- BaSrPdIn (R3m, #160): ML-r²SCAN+rVV10 CIELAB lightness L* 80.1
- MgZn4Sc2 (I4/mmm): ML-r2SCAN meta-GGA CIELAB lightness L* 78.7
- Zr$_{2}$Cu$_{2}$Al (P4/mbm, #127): ML-r2SCAN meta-GGA CIELAB lightness L* 79.1
- Sr$_{2}$La$_{3}$PdSn$_{4}$ (P4/mmm, #123): ML-r2SCAN meta-GGA CIELAB lightness L* 75.0
- YPdPtIn (P-3m1): ML-r2SCAN meta-GGA CIELAB lightness L* 74.0
- PdZn2In (P63/mmc): ML-r2SCAN meta-GGA CIELAB lightness L* 83.4
- La$_{3}$RuRh$_{2}$Zn$_{3}$ (P-62m, #189): ML-r2SCAN meta-GGA CIELAB lightness L* 79.8
- SrNiIrAl (F-43m, #216): ML-r2SCAN meta-GGA CIELAB lightness L* 79.2
- InCaAl$_{2}$ (R-3m, #166): ML-r2SCAN meta-GGA CIELAB lightness L* 85.6
- GaBi$_{2}$Sn (Fm-3m, #225): ML-r2SCAN meta-GGA CIELAB lightness L* 93.4
- La$_{8}$Y$_{24}$Sb$_{9}$Te$_{12}$P$_{3}$S$_{4}$ (P3m1, #156): ML-r2SCAN meta-GGA CIELAB lightness L* 59.6
- Zn$_{4}$Ni$_{3}$ (C2/m, #12): ML-r2SCAN meta-GGA CIELAB lightness L* 78.3